Estimates, from a fitted model

For each compound: ML-estimated band gap [electronvolts]; ML-estimated modulus of compression [GPa]
ClMgO₂Sb | 4.01, 43.0
Na₃SBrO₄ | 6.20, 34.1
Zn2NCl0.4Br0.6 | 3.13, 72
Fm-3m MnSe0.98S0.02 | 2.48, 59
NaCs1.8Rb0.2ScBr6 | 4.20, 16.5
Cs3Bi2S11 | 1.83, 15.0
Cu1.95Zn1.1Sn0.24Si0.72Se4 | 1.71, 69
Sm₆Mg₂Sn₆Hg₂O₂₅ | 3.70, 162
Zn₀.₉₈Sn₀.₀₂Se | 2.63, 62
P2₁/c Cs₃InCl₆ | 4.79, 13.8
C0.99N0.01 | 4.60, 376
C2/m FeSCl₀.₉₆F₀.₀₄ | 1.63, 29.1
Ni3Sb4Ce3 | 0.21, 82
Lu₀.₂Tb₀.₈VO₄ | 3.56, 131
Ag₀.₉Li₀.₁O | 0.99, 90
C2/c Al₂TiO₄(OH)₂ | 4.29, 110